Ag4Ga2N2Y3 (space group Immm, No. 71) | ML-r2SCAN | ε_2 at 0.75 eV excluding the intraband (Drude) term: 24.7
Hf6YCa5 (space group Cmmm) | ML-r2SCAN | ε_2 at 0.75 eV excluding the intraband (Drude) term: 39.1
AlCuMg3Pt (space group Immm, No. 71) | ML-r2SCAN | ε_2 at 0.75 eV excluding the intraband (Drude) term: 53
Ag7S2Te2 (space group C2/m, No. 12) | ML-r2SCAN | ε_2 at 0.75 eV excluding the intraband (Drude) term: 8.8
Hf3Mg3PdRh (space group R3, No. 146) | ML-r2SCAN | ε_2 at 0.75 eV excluding the intraband (Drude) term: 55
Ac6Sb3AsS2 (space group C2/m) | ML-r2SCAN+rVV10 | ε_2 at 0.75 eV excluding the intraband (Drude) term: 1.09
Cu3NiSr2 (space group Fmmm, No. 69) | ML-r2SCAN | ε_2 at 0.75 eV excluding the intraband (Drude) term: 18.5
Co3H4In3P2Sr3 (space group I-4m2, No. 119) | ML-r2SCAN | ε_2 at 0.75 eV excluding the intraband (Drude) term: 14.7